Output of a DFT surrogate for known or invented materials:

[ML-r2SCAN+rVV10 with HSE06 band edges] Ti3Al (0001)/cubic CuI (110) interface (remark: this method failed a lab check): electron barrier = 1.1 eV
[ML-r2SCAN+rVV10 with HSE06 band edges] TaN (10-10) (P-6m2)/AuBr (001) interface (remark: this method failed a lab check): electron barrier = 2.1 eV